Surrogate-model predictions

YbPd (111) (Pm-3m) on top of CdSe (10-10) (P63mc); ML-predicted r²SCAN+rVV10 (remark: this method failed a lab check: work of separation); work of separation: 1.75 J/m²
SrTiO3 (110) (Pm-3m) on top of Cu2SiSe3 (010) (Cc); ML-predicted r²SCAN+rVV10; work of separation: 1.35 J/m²
Y (0001) on a V2C (111) substrate; ML-predicted r²SCAN+rVV10 (remark: this method has passed no lab check, and failed one on pairs that react); work of separation: 3.32 J/m²
Cu (100) (Fm-3m) on top of BaAg5 (11-21) (P6/mmm); ML-predicted r²SCAN+rVV10; work of separation: 2.17 J/m²
Ti9Se2 (100) (Pbam) on top of NiGe (101) (Pnma); ML-predicted r²SCAN+rVV10; work of separation: 4.28 J/m²
AlAsO4 (10-12) (P3121) on top of Al2O3 (01-12) (R-3c); ML-predicted r²SCAN+rVV10; work of separation: 1.37 J/m²
TiB2 (0001) (P6/mmm) on top of Mg (0001) (P63/mmc); ML-predicted r²SCAN+rVV10; work of separation: 3.8 J/m²
MoSi2 (101) (I4/mmm) on top of Zr3AlN (010) (Cmcm); ML-predicted r²SCAN+rVV10; work of separation: 4.25 J/m²
V3Sn (110) (Pm-3n) on top of Nb5Ge3 (110) (I4/mcm); ML-predicted r²SCAN+rVV10; work of separation: 5.16 J/m²
Zn2SnO4 (001) (Imma) [spinel (100)] on top of YCuS2 (100) (Pnma); ML-predicted r²SCAN+rVV10; work of separation: 0.86 J/m²
P63/mmc AuSn(10-10) on P63/mmc Pt2Si3(0001); ML-predicted r²SCAN+rVV10; work of separation: 1.8 J/m²
CaAgAs (10-10) (P-62m) on top of KLaS2 (10-11) (R-3m); ML-predicted r²SCAN+rVV10; work of separation: 0.98 J/m²